Estimates, from a fitted model

Columns: ML-estimated band gap energy [electron-volts]; ML-estimated static relative permittivity
Sr2GeO3F2: 5.56 10
zirconium cadmium gallium selenide Zr2Cd3Ga6Se16: 2.19 12
cesium lutetium tin sulfide CsLuSn2S6: 2.32 12
RbLa(SO3)2 (Pnma, No. 62): 6.20 9
Sc0.1Ga0.9N: 3.46 11
BaCaGeSe4: 2.42 12
erbium gadolinium zinc oxide ErGdZnO4 (R-3m, No. 166): 4.65 15
BaNi2O2.53S0.0046Se0.4554: 1.24 12